Machine-learning estimates, not calculations

Compound & Functional & Remark & Work of separation W$_{sep}$ [J m⁻²] \\
\hline
PbBr$_2$(001) [Pnma] grown on AgI(111)A [F$\bar{4}$3m] & ML-r2SCAN+rVV10 & - & 0.3 \\
SnF$_3$(100) [Fm$\bar{3}$m] grown on PtGeSe(010) [Pca2$_1$] & ML-r2SCAN+rVV10 & - & 0.4 \\
CdZnTe$_2$(100) [P$\bar{4}$m2] [zincblende (110)] grown on La$_2$O$_2$Te(103) [I4/mmm] & ML-r2SCAN+rVV10 & - & 0.6 \\
Ag$_2$BaS$_2$(0001) [P$\bar{3}$m1] grown on GaP(110) [F$\bar{4}$3m] & ML-r2SCAN+rVV10 & - & 0.7 \\
TbZn(100) [Pm$\bar{3}$m] grown on Ca$_4$P$_2$O(001) [I4/mmm] & ML-r2SCAN+rVV10 & this method failed a lab check: work of separation & 1.4 \\
SrS(100) [Fm$\bar{3}$m] grown on Sr$_4$As$_2$O(001) [I4/mmm] & ML-r2SCAN+rVV10 & - & 0.5 \\
Mo$_2$N(100) [I4$_1$/amd] grown on Ni$_2$In$_3$(10$\bar{1}$0) [P$\bar{3}$m1] & ML-r2SCAN+rVV10 & - & 2.6 \\
NdCd(100) [Pm$\bar{3}$m] grown on SrTiO$_3$(100) [Pm$\bar{3}$m] & ML-r2SCAN+rVV10 & this method failed a lab check: work of separation & 3.2 \\
Ti(0001) on Sn-ended Zr2SnC(0001) (211 MAX structure) & ML-r2SCAN+rVV10 & this method has passed no lab check, and failed one on pairs that react & 3.7 \\
YSi$_2$(10$\bar{1}$1) [P6/mmm] grown on NiAs(10$\bar{1}$1) [P6$_3$/mmc] & ML-r2SCAN+rVV10 & - & 2.2 \\
P63/mmc Ru(0001) on Fd-3m Si(111) & ML-r2SCAN+rVV10 & this method failed a lab check: work of separation & 4.3 \\
Pm-3m YZn(100) on Pm-3m Ni3Ge(100) & ML-r2SCAN+rVV10 & - & 4.5 \\
Te(10$\bar{1}$0) [P3$_1$21] grown on PdSe$_2$(001) [Pbca] & ML-r2SCAN+rVV10 & - & 0.4 \\
P-31m Li2ZrF6(10-11) on F-43m BAs(110) & ML-r2SCAN+rVV10 & - & 0.5 \\
NbRh$_3$(111) [Pm$\bar{3}$m] grown on HfW$_2$(111) [Fd$\bar{3}$m] & ML-r2SCAN+rVV10 & - & 5.7 \\
R-3c Al2O3(01-12) on I222 Ag2BaSnS4(001) & ML-r2SCAN+rVV10 & - & 0.7 \\
W(110) [Im$\bar{3}$m] grown on TbMg(111) [Pm$\bar{3}$m] & ML-r2SCAN+rVV10 & - & 3.1 \\
Pt(111) [Fm$\bar{3}$m] grown on TiSb$_2$(112) [I4/mcm] & ML-r2SCAN+rVV10 & - & 3.2 \\
TaP(001) [I4$_1$md] grown on KF(100) [Fm$\bar{3}$m] & ML-r2SCAN+rVV10 & this method failed a lab check: work of separation & 0.6 \\
SrPo(100) [Fm$\bar{3}$m] grown on CaF$_2$(111) [Fm$\bar{3}$m] & ML-r2SCAN+rVV10 & - & 0.3 \\
SrBi$_2$O$_4$(100) [C2/m] grown on As$_2$Se$_3$(010) [P2$_1$/c] & ML-r2SCAN+rVV10 & - & 0.3 \\
HfB$_2$(0001) [P6/mmm] grown on TmOI(001) [P4/nmm] & ML-r2SCAN+rVV10 & this method failed a lab check: work of separation & 1.1 \\
P63/mmc Tc(10-10) on P-3m1 Mg3Sb2(0001) & ML-r2SCAN+rVV10 & this method failed a lab check: work of separation & 2.2 \\
ScTe(10$\bar{1}$0) [P6$_3$/mmc] grown on HgPo(110) [Fm$\bar{3}$m] & ML-r2SCAN+rVV10 & - & 0.9 \\
Ag(111) [Fm$\bar{3}$m] grown on CaIn$_2$P$_2$(0001) [P6$_3$/mmc] & ML-r2SCAN+rVV10 & this method failed a lab check: work of separation & 2 \\
TaAs$_2$(20$\bar{1}$) [C2/m] grown on Sc$_2$C(0001) [P$\bar{3}$m1] & ML-r2SCAN+rVV10 & - & 3.4 \\
BaSnO$_3$(100) [Pm$\bar{3}$m] grown on GeO$_2$(110) [P4$_2$/mnm] & ML-r2SCAN+rVV10 & - & 1.2 \\
BaZnF$_4$(010) [Cmc2$_1$] grown on KPrS$_2$(10$\bar{1}$4) [R$\bar{3}$m] & ML-r2SCAN+rVV10 & - & 0.6 \\
BaSiO$_3$(001) [P2$_1$2$_1$2$_1$] grown on AgGaSe$_2$(101) [I$\bar{4}$2d] & ML-r2SCAN+rVV10 & - & 0.5 \\
Pm-3m RuAl(100) on Pmmn Cu3Sn(021) & ML-r2SCAN+rVV10 & - & 3.9 \\
W(110) [Im$\bar{3}$m] grown on Ag$_2$O$_3$(010) [Fdd2] & ML-r2SCAN+rVV10 & this method failed a lab check: work of separation & 8.6 \\
Ti$_6$Ge$_5$(010) [Ibam] grown on CrSi$_2$(10$\bar{1}$0) [P6$_2$22] & ML-r2SCAN+rVV10 & this method failed a lab check: work of separation & 3.7 \\